Compound & Space group & Functional & Result \\
\hline
C$_4$H$_{14}$Br$_2$N$_2$MgO$_6$ & P2$_1$/c & ML-r2SCAN+U+rVV10 shifted to the HSE06 gap & predicted absorption onset energy minus bandgap 0.09 eV \\
AgErCl$_4$ & P2/c & ML-r2SCAN and r2SCAN+rVV10 & refractive index n 1.8 \\